Neural-network predictions for real and hypothetical materials (not first-principles results).

junction between GaAs₀.₄₃₇₅P₀.₄₃₇₅Sb₀.₁₂₅ and Al₀.₂₅Ga₀.₇₅As₀.₆₈₇₅P₀.₃₁₂₅ (substrate: GaAs(110))
functional: ML-HSE06 + spin-orbit coupling
remark: this method failed a lab check
valence-band offset (GaAs₀.₄₃₇₅P₀.₄₃₇₅Sb₀.₁₂₅ minus Al₀.₂₅Ga₀.₇₅As₀.₆₈₇₅P₀.₃₁₂₅): 0.25 eV

Al0.0625Ga0.9375Sb/In0.1875Ga0.8125As0.75Sb0.25 on InP(001)
functional: ML-HSE06 + spin-orbit coupling
remark: this method failed a lab check
valence-band offset (Al₀.₀₆₂₅Ga₀.₉₃₇₅Sb minus In₀.₁₈₇₅Ga₀.₈₁₂₅As₀.₇₅Sb₀.₂₅): 0.55 eV

junction between AlAs₀.₆₈₇₅Sb₀.₃₁₂₅ and Al₀.₈₇₅Ga₀.₁₂₅As₀.₉₃₇₅Sb₀.₀₆₂₅ (substrate: In₀.₈₇₅Al₀.₁₂₅As(001))
functional: ML-HSE06 + spin-orbit coupling
remark: this method failed a lab check
valence-band offset (AlAs₀.₆₈₇₅Sb₀.₃₁₂₅ minus Al₀.₈₇₅Ga₀.₁₂₅As₀.₉₃₇₅Sb₀.₀₆₂₅): 0.08 eV

InP/CdS0.6875Te0.3125 on In0.375Ga0.625As(001)
functional: ML-HSE06 + spin-orbit coupling
remark: this method failed a lab check
valence-band offset (InP minus CdS₀.₆₈₇₅Te₀.₃₁₂₅): -0.03 eV

junction between AlP₀.₁₈₇₅Sb₀.₈₁₂₅ and GaAs₀.₁₈₇₅Sb₀.₈₁₂₅ (substrate: GaP₀.₂₅Sb₀.₇₅(110))
functional: ML-HSE06 + spin-orbit coupling
remark: this method failed a lab check
valence-band offset (AlP₀.₁₈₇₅Sb₀.₈₁₂₅ minus GaAs₀.₁₈₇₅Sb₀.₈₁₂₅): -0.48 eV

junction between In₀.₆₈₇₅Ga₀.₃₁₂₅As and GaP₀.₂₅Sb₀.₇₅ (substrate: In₀.₃₇₅Al₀.₆₂₅As(001))
functional: ML-HSE06 + spin-orbit coupling
remark: this method failed a lab check
valence-band offset (In₀.₆₈₇₅Ga₀.₃₁₂₅As minus GaP₀.₂₅Sb₀.₇₅): -0.50 eV

junction between Mg₀.₁₈₇₅Zn₀.₈₁₂₅O and Mg₀.₁₂₅Cd₀.₁₂₅Zn₀.₇₅O (substrate: ZnO(0001))
functional: ML-HSE06 + spin-orbit coupling
remark: this method failed a lab check
valence-band offset (Mg₀.₁₈₇₅Zn₀.₈₁₂₅O minus Mg₀.₁₂₅Cd₀.₁₂₅Zn₀.₇₅O): -0.08 eV

junction between GaAs₀.₆₂₅Sb₀.₃₇₅ and Al₀.₅Ga₀.₅As₀.₅Sb₀.₅ (substrate: AlAs(001))
functional: ML-HSE06 + spin-orbit coupling
remark: this method failed a lab check
valence-band offset (GaAs₀.₆₂₅Sb₀.₃₇₅ minus Al₀.₅Ga₀.₅As₀.₅Sb₀.₅): 0.15 eV